Estimates, from a fitted model

Table. ML-estimated shear modulus G [GPa].
CrClNi 28.7
CaFe10V2 64
C0.95Ru0.05 124
ZnN 67
MnBi2S4 [Fd-3m, #227] 18.0
Fe2Se3 18.4
Cu3Sb 34.6
LiAsPd 23.5
Ti0.9Al0.1 51
Nb2P0.89As0.11C 142
Li9YAs4 36.4
Zn4Hf3Te10 18.3
VGe2 [P6_422, #181] 109
Hf3GeC2 125
BaNd2HgPtO7 50
Zr3GaSn2F19 20.8